Estimated by a model fitted to DFT

We ran ML-HSE06 on the beryllium–oxygen complex (Beᵢ–Oᵢ) in monoclinic ZrO₂ (space group P2₁/c) and found that its E_bind for n-type limit, E_F = E_c (> 0 is attractive) is 0.19 eV. We ran ML-estimated HSE06 on the fluorine–vacancy complex (FS–VW) in 2H-WS₂ and found that its E_bind for E_F = E_v + E_g/2 (> 0 is attractive) is 2.43 eV. We ran ML-HSE06 on the beryllium–vacancy complex (BeHf–VHf) in monoclinic HfO₂ and found that its E_bind for neutral pair from neutral constituents (> 0 is attractive) is 1.62 eV. We ran estimated HSE06 on Ga on Sn's site next to La on Sn's site in rutile SnO2 (space group P42/mnm) and found that its E_bind for E_F = E_v + E_g/2 (> 0 is attractive) is 0 eV. When the magnesium–tantalum complex (MgIn–TaGa) in monoclinic Ga1 In1 O4 Zn1 (space group P2/m) (alloy in an ordered configuration) is calculated with ML-HSE06, the E_bind for E_F = E_v + E_g/2 (> 0 is attractive) is 0.7 eV. When a substitutional vanadium impurity complexed with interstitial hydrogen in diamond (C) is calculated with ML-predicted HSE06, the E_bind for (vanadium(C)-Hᵢ)•• from vanadium(C)• + Hᵢ• (> 0 is attractive) is 0.09 eV. We ran estimated r2SCAN on Iᵢ migration in corundum Al₂O₃ (space group R3̄c) (-1 charge state) and found that its migration barrier is 1.58 eV. We ran ML-estimated HSE06 on Cd on Y's site next to Sc on Y's site in cubic Y2O3 (space group Ia-3) and found that its E_bind for neutral pair from neutral constituents (> 0 is attractive) is 0.24 eV.